ML-r2SCAN meta-GGA gives Sc2Al9Ir4 (space group P4/mbm) a minimum unscreened plasma energy over polarizations of 2.24 eV. ML-r2SCAN+rVV10 gives Fd-3m LiGa(111) on Fd-3m ZrMo2(100) a contact potential difference Φ(film) − Φ(substrate) of -0.58 eV. ML-r2SCAN meta-GGA predicts that SeS3 (space group P4/nmm) has a stiffness coefficient c12 of 22 GPa. ML-r2SCAN meta-GGA predicts that Sr2TlGeP (space group P21/m) has a stiffness coefficient c33 of 53 GPa.